{"compound": "IrCo2O4", "space_group": "Pmn2_1", "method": "ML-r2SCAN+U", "Debye temperature [K]": 406}
{"compound": "C4H6N2OS", "space_group": "P2_12_12_1", "method": "ML-r2SCAN+rVV10 shifted to the HSE06 gap", "birefringence at 589 nm": 0.189}
{"compound": "GaGeAs2", "space_group": "Cm", "method": "ML-r2SCAN", "effective mass of the hole polaron [m_e]": 0.338}
{"compound": "Th5GeN2", "space_group": "Pnma", "method": "ML-r2SCAN", "N(E_F) including spin-orbit coupling [per eV per atom]": 0.68}
{"compound": "V2SiIrN", "space_group": "P4/mmm", "method": "ML-r2SCAN", "cohesion energy calculated with SO coupling [eV per atom]": 5.88}
{"compound": "LaTh18Cu7N12", "space_group": "Cmcm", "method": "ML-r2SCAN", "K [GPa]": 124}
{"compound": "La2Si2Bi2TeO12", "space_group": "R3m", "method": "ML-PBEsol", "V/N [Å³/atom]": 14.1}
{"compound": "Al4Cu5", "space_group": "C2/m", "method": "ML-r2SCAN", "CIELAB lightness L*": 83.2}
{"compound": "InScTa2N", "space_group": "P4/mmm", "method": "ML-r2SCAN", "CIELAB lightness L*": 76.7}
{"compound": "CuZn(110) on B-ended HfB2(0001) (aluminium diboride structure)", "method": "ML-r2SCAN+rVV10", "remark": "this method failed a lab check", "Young contact angle θ_Y [degrees]": 0}
{"compound": "MnMg4", "space_group": "I4/m", "method": "ML-r2SCAN", "small-sphere absorption in water over the 700–1350 nm range [μm²/μm³]": 3.20}
{"compound": "IrZn2TlMn", "space_group": "Im-3m", "method": "ML-r2SCAN", "average speed of sound [km s⁻¹]": 2.33}
{"compound": "Sr2CeAg2S5", "space_group": "C2/m", "method": "ML-r2SCAN", "density ρ [g/cc]": 4.84}
{"compound": "AlCO2Cl6", "space_group": "P2_1/c", "method": "ML-r2SCAN shifted to the HSE06 gap", "predicted E_onset − E_g [eV]": 0.027}
{"compound": "Cr(110) on a Li2CO3(001) (zabuyelite type) substrate", "method": "ML-r2SCAN+rVV10", "remark": "this method failed a lab check", "interfacial work of adhesion (bounded above by 2γ of the metal) [J/m^2]": 0.54}
{"compound": "H20C29N26O3", "space_group": "C2", "method": "ML-r2SCAN+rVV10", "Debye temperature [K]": 303}